Estimates, from a fitted model

# ML-estimated highest phonon frequency [cm⁻¹]; ML-estimated formation energy [eV/atom]; ML-estimated linear thermal expansion coefficient [10⁻⁶/K]
Ba3CuNb2O9 = 800 -2.93 10.0
Ag9B3Mn2Se11 = 612 -0.27 13.1
CsF6Ta = 689 -3.43 28.1
I4K2Pt = 194 -1.06 44.7
BiKTe2 = 132 -0.61 22.7
LiAgN2 = 1353 0.16 26.2
Cr3HoO12Tb4 = 715 -3.37 8.6
Ca3.48Lu0.52Bi3 = 194 -0.98 16.7
Ca3V10Si3Ge6 = 413 -0.49 11.1
HgO6Sr2W = 835 -2.42 9.7
GaAs0.46P0.54 = 366 -0.47 5.7
AsO10Rh2 = 1017 -0.62 18.6
O5S2Sn2Y2 = 629 -2.54 8.4
RbS3Sb (P21/c) = 397 -0.66 27.6
Cl3GaH9O4 = 3128 -1.09 30.3
BaC2N4Sr = 2011 -0.86 16.6
K0.5Na0.5ClO4 = 1130 -0.70 44.4
O10Rb2Ru2SeW = 969 -1.64 17.6
Mg0.86Fe0.14O = 550 -2.84 11.0
CaMnO6OsSr = 717 -2.31 9.9
Br2CaO4 = 773 -0.98 28.2
Li2SiF6 (Fm-3m) = 753 -3.42 27.6
Ba2Y4TiPb2O12 = 718 -3.14 9.7
Ge2PdRb2 (P-3m1) = 375 -0.33 28.3
RbCuS2 = 410 -0.71 26.5
Zr0.93Ti0.07 = 188 -0.06 6.9
K0.94Na0.06ClO4 = 1100 -0.73 49.2
Zn0.982Sc2.006Al0.004O3.25S0.75 = 630 -3.11 8.4
CuS4Sc2 = 373 -1.66 9.7
Ba4Be6Dy2Ge6O25 = 976 -2.84 8.2
B2Mn2Se5Te = 787 -0.46 12.3
GaO6RbW2 = 800 -2.12 8.5